Machine-learning estimates

| compound | symmetry | functional | enthalpy of formation [eV/atom] |
|---|---|---|---|
| Mo20B12C | P2/m | ML-r2SCAN | -0.39 |
| TlSn2Cl5 | Pna2_1, No. 33 | ML-r²SCAN+rVV10 | -1.22 |